Estimated by a model fitted to DFT

{"formula": "α-Al2O3", "case": "first-neighbour pair formed by substitutional Fe on the Al site and substitutional Be on the Al site", "xc": "ML-estimated HSE06", "stabilization energy of the pair in Be_Al(+1) + Fe_Al(+2) → Be_Al–Fe_Al(+3) [eV]": -0.28}
{"formula": "monoclinic HfO2", "case": "Fe on the Hf sublattice as a nearest neighbour of a single Ca atom replacing Hf", "xc": "estimated HSE06", "pair binding energy at total charge +1 [eV]": 0.49}